Calculated results with some random noise added

crystal, space group, case, method, remark, result
HfO2, P21/c, "interstitially diffusing Fe with charge +3, monoclinic, unpaired electrons: 3", approximate r2SCAN, "If the spin changes on the way, to 5 unpaired electrons, the barrier in r2SCAN could be as low as 3.09 eV; If the spin changes on the way, to 5 unpaired electrons, the barrier in HSE06 could be as low as 2.86 eV", migration enthalpy (in all three dimensions) 3.5 eV
alpha-Al2O3, R-3c, Y_Al substitution paired with an Y_Al substitution, approximate HSE06, -, transition level for 0/-1 relative to the VBM 7.8 eV